For comparison, cubic ScTi4Sn (No. 216) has an ML-estimated lattice parameter a of 0.6217 nm.
For comparison, cubic Ca0.98Er0.02F2.024 (No. 225) has an ML-estimated lattice parameter a of 0.5490 nm.
For comparison, I4/mmm LaP2Cu2 has an ML-estimated lattice parameter a of 0.4444 nm.
For comparison, P63/m Li2Ni12As7 has an ML-estimated lattice parameter a of 0.885 nm.